Estimates for ideal, clean interfaces

Within surrogate r2SCAN+rVV10, cubic LaPd₃(110) on tetragonal CuAl₂(110) is found to have a work of separation of 3.62 J/m².